Estimates, from a fitted model

# ML-estimated Vickers hardness H_V [gigapascals]; ML-estimated Debye characteristic temperature [K]; ML-estimated atomic volume Ω [Å³ per atom]
Ce<sub>5</sub>Co<sub>2</sub>B<sub>6</sub>, 10.0 334 15.3
Sr3Rh2N6O21, 1.78 281 13.1
Ni<sub>6.9</sub>B<sub>3</sub>Cl<sub>0.1</sub> (P6<sub>3</sub>mc, #186), 11.5 504 9.2
Nb0.95Ti0.05C, 24.5 786 11.1
Co<sub>5</sub>SiB<sub>2</sub>, 11.6 526 9.4
Ti<sub>2</sub>Al<sub>0.72</sub>Sn<sub>0.28</sub>C, 5.3 634 14.0
Fe2MnSi0.39Al0.61 (Fm-3m), 7.9 525 11.4
OAsTe, 1.88 197 22